Properties predicted by machine learning for real and hypothetical materials (not first-principles results).

CaMgPH (space group P4/nmm) was studied in ML-HSE06 with spin-orbit coupling where it matters, averaged at 300 K, over all directions, where its avg. mh* at the HSE06 level equals 0.65 m0.

CsLiPbF6 (space group P312) was studied in ML-r²SCAN, where its effective hole mass equals 17.9 m0.

Within ML-r²SCAN+rVV10, Bi3Te4O10Cl5 (space group C2/m) is found to have an effective hole mass of 2.30 m0.

Within ML-r²SCAN+rVV10, LiAgReBr6 (space group P-31c) is found to have an effective hole mass of 1.80 m0.

Rb2NaInF6 (space group Fm-3m) was studied in ML-r²SCAN, where its effective hole mass equals 7.1 m0.

Within ML-r²SCAN, NaBiBa2O4 (space group I-4m2) is found to have an effective hole mass of 0.40 m0.

Within ML-r²SCAN, TaOBr3 (space group P2_1/m) is found to have an effective hole mass of 2.39 m0.

C8H10F2P6O3 (space group P-1) was studied in ML-r²SCAN+rVV10, where its effective hole mass equals 6.8 m0.

Within ML-r²SCAN+rVV10, CeCl3F (space group C2/m) is found to have an effective hole mass of 2.46 m0.

Ca2LaMoO6 (space group P-1) was studied in ML-r²SCAN+U, where its effective hole mass equals 7.9 m0.

Within ML-r²SCAN, LaGa3O6 (space group Pbca) is found to have an effective hole mass of 7.7 m0.

Within ML-r²SCAN, Ba2Ga2O5 (space group Pbca) is found to have an effective hole mass of 12.5 m0.